Estimates from a network trained on simulations for possibly hypothetical materials:

Formula	Space group	Case	Theory	Remark	Result
As₂₄Ge₁₃Se₂₄Te₃₉ glass	-	-	ML-r2SCAN+D3	a learned potential made the glass	formation energy 0.03 eV/atom
Na₂MgC₂O₆	R3̄, #148	-	ML-hybrid DFT (HSE06)	-	electronic permittivity 2.36
amorphous Zr51Lu30Ta11La8 oxide	-	-	ML-r2SCAN+rVV10	a learned potential made the glass	formation energy -3.66 eV/atom
Zn₁₃HfSr₂As₆Se₈	P1̄, #2	-	ML-GW (G0W0@r2SCAN)	-	predicted band gap 1.52 eV
potassium praseodymium telluride (KPrTe₂)	Fd3̄m, #227	point defect Ni_Te	ML-r2SCAN+rVV10 with HSE06 band edges	further charges may be stable; 4f levels left out	transition level above valence band (+1/0) 0.71 eV
Cs4KRbRu2F12	Fm-3m	-	ML-DFT (r2SCAN)	without LO-TO splitting	highest zone-center phonon frequency 554 cm⁻¹
copper magnesium oxide (CuMg₂O₃)	C2/m, #12	for T = 300 K	ML-DFT (r2SCAN)	-	isotopically pure lattice thermal conductivity 15.8 W/(m K)
cesium lithium iron oxide (Cs₂Li₂FeO₄)	P1̄, #2	-	ML-r2SCAN+U	-	bulk modulus 40.0 GPa
chromium manganese cobalt nitride (CrMn₂CoN)	P4₂/ncm, #138	-	ML-DFT (r2SCAN)	-	bulk modulus 138 GPa
I4/mmm hafnium dihydride (101) on an I4̄2m copper(I) tetrathiomolybdate (001) substrate	-	-	ML-r2SCAN+rVV10 with HSE06 band edges	this method failed a lab check	electron barrier 0.48 eV
Sr2ScNbO6	Fm-3m	(331) surface	ML-DFT (r2SCAN)	-	surface energy 1.42 J/m²
KGdTe2	P-3c1	-	ML-r2SCAN+rVV10	-	mean electron effective mass 0.68 electron masses
Sn	I4₁/amd, #141	dilute limit of Pd doping	ML-DFT (r2SCAN)	-	heat of solution from its element -0.49 eV
Ga(010) on Li-ended LiAlO2(101) (γ-LiAlO2 structure)	-	-	ML-r2SCAN+rVV10 with HSE06 band edges	-	electron barrier 2.69 eV
cerium iridium boride (CeIr₂B)	I4₁/amd, #141	-	ML-DFT (r2SCAN)	-	bulk modulus 186 GPa
AsPO₅	C2/c, #15	-	ML-hybrid DFT (HSE06)	-	predicted band gap 4.77 eV
La8Rh3Zn2	C2/m	-	ML-DFT (r2SCAN)	-	predicted band gap 0.00 eV
P4₂/mnm ruthenium dioxide (100) on an I4/mmm strontium orthotitanate (001) substrate	-	-	ML-r2SCAN+rVV10 with HSE06 band edges	this method failed a lab check	electron barrier 2.73 eV
Rb₂TeOF₄	Cmcm, #63	-	ML-DFT (r2SCAN)	-	mean electron effective mass 2.02 electron masses
Al₆Ca₄O₁₂S	P1̄, #2	-	ML-r2SCAN+rVV10	-	predicted band gap 4.04 eV
Sc₂ZnSe₄ spinel	-	-	ML-DFT (r2SCAN)	-	hole mass 0.67 m_e
Sn₀.₅₁Zr₀.₃₁In₀.₁₈O₁.₉₁ glass	-	-	ML-r2SCAN+rVV10	a learned potential made the glass	formation energy -2.35 eV/atom
Sr₀.₆₂Si₀.₂₅La₀.₁₃O₁.₃₁₅ glass	-	-	an ML model of a learned potential	-	density 4.32 g/cm³
Mg₃Be on top of hafnium oxide, with 2 O/nm² at the interface	-	-	ML-DFT (r2SCAN)	a learned potential made the glass	unrelaxed work of separation 2.74 J/m²
C₁₂H₂₈Ag₂MgN₁₂O₂₂	P1̄, #2	-	ML-r2SCAN+rVV10	-	hole mass 17.0 m_e
C₄HCl₂NO₂(100) surface	P2₁/c, #14	-	ML-r2SCAN+D4	-	surface energy 0.13 J/m²
Si₀.₅La₀.₅OxNy glass (N/(N+O) = 0.33)	-	-	ML-DFT (r2SCAN)	a learned potential made the glass	formation energy -2.70 eV/atom
Fe2Ni2Ir5	C2/m	-	ML-DFT (r2SCAN)	-	formation energy -0.04 eV per atom
silver manganese gallium selenide (AgMn₂GaSe₄)	I4̄2m, #121	for T = 300 K	ML-r2SCAN+rVV10	-	isotopically pure lattice thermal conductivity 1.76 W/(m K)
crystalline HfTaC2 on amorphous ZrO2 with 7 O/nm² between them	-	-	ML-DFT (r2SCAN)	a learned potential made the glass	unrelaxed work of separation 3.09 J/m²
Zn₅HfI₂N₄	Imma, #74	-	ML-hybrid DFT (HSE06)	-	formation energy -0.44 eV per atom
Pd2Cr	Pnma	-	ML-DFT (r2SCAN)	-	plasma frequency 2.83 eV